Estimates from a network trained on simulations for known or invented materials.

We ran ML-r2SCAN on CoIn2Ni5 (Pbam) and found that its colour CIELAB (L*) is 83.
When C18H24N2Mg10S2 (P-1) is calculated with ML-r2SCAN+rVV10, the distance to the next valence band is 0.09 eV.
We ran ML-r2SCAN on B2HfIn (Fm-3m) and found that its interband ε2 (1.25 eV) is 17.
We ran ML-r2SCAN on Nb4OSb4 (I4/m) and found that its cohesive energy is 5.0 eV/atom.
We ran ML-r2SCAN on AlPt2Rh (Fmmm) and found that its lowest plasma frequency is 3.2 eV.
When AlH6LiNa2 (P-3m1) is calculated with ML-r2SCAN, the electron mass (in the ab plane) is 0.4 m_e.
When the (011) surface plane of HO8Rb3Se2 (P2_1/m) (from the bulk band edges) is calculated with ML-HSE06, the electron affinity is 1.6 eV.
When Mg2Rh5ZnB2 (P4/mbm) is calculated with ML-r2SCAN, the states at the Fermi level is 0.31 per eV per atom.